Surrogate-model predictions

Within ML-r²SCAN+rVV10, TaP(001) (I4₁md)/GeTe(112̄0) (R3m) (remark: this method failed a lab check: work of separation) is found to have a work of separation of 2.68 J/m2. Li₂O(111) (Fm3̄m)/Ge(110) (Fd3̄m) was studied in ML-r²SCAN+rVV10, where its work of separation equals 0.35 J/m2. Lu(0001) (P6₃/mmc)/BaH₂(001) (Pnma) was studied in ML-r²SCAN+rVV10 (remark: this method failed a lab check: work of separation), where its work of separation equals 1.4 J/m2. Within ML-r²SCAN+rVV10, Cmcm ZrSi2(001) on Fm-3m Th(100) is found to have a work of separation of 2.66 J/m2. SrPd₅(101̄0) (P6/mmm)/MgV₂O₆(101̄) (C2/m) was studied in ML-r²SCAN+rVV10 (remark: this method failed a lab check: work of separation), where its work of separation equals 1.29 J/m2. Ce(111) on top of CdF₂(111) (fluorite type) was studied in ML-r²SCAN+rVV10 (remark: this method failed a lab check: a work of adhesion's change between two substrates), where its work of separation equals 2.83 J/m2. ScPd₃(111) (Pm3̄m)/Al₂O₃(112̄3) (R3̄c) was studied in ML-r²SCAN+rVV10 (remark: this method failed a lab check: work of separation), where its work of separation equals 2.16 J/m2. Rh(001) on top of IrO₂(101) (rutile type) was studied in ML-r²SCAN+rVV10 (remark: this method has passed no lab check, and failed one on pairs that react), where its work of separation equals 3.36 J/m2.